Crystal & Symmetry & Theory & Remark & Result \\
\hline
MnTa/a-ZrO$_2$ interface, with 2 O/nm² at the interface & - & ML-DFT-r2SCAN & a learned potential made the glass & unrelaxed work of separation 3.59 J/m² \\
platinum monogermanide/diamond(100) stack & - & ML-DFT-r2SCAN & - & interface energy 4.21 J/m² \\
NaAlSbH & R-3m & ML-DFT-HSE06 & - & predicted band gap 1.98 eV \\
CsKLiH$_3$ & P2$_1$/m & ML-DFT-r2SCAN & - & mean electron mass 0.69 electron masses \\
CaAcTlGeO6 & C2 & ML-DFT-r2SCAN & - & mean electron mass 0.43 electron masses \\
Na$_4$(SbO$_4$)(OH) & Pnma & ML-DFT-HSE06 & - & predicted band gap 4.28 eV \\
BaMn$_2$O(AsO$_4$)$_2$ & C2 & ML-DFT-HSE06 & - & predicted band gap 3.13 eV \\
La$_3$Tl$_9$Ag$_4$S$_{11}$ & R$\bar{3}$ & ML-r2SCAN+rVV10 & - & bulk modulus 37.9 GPa \\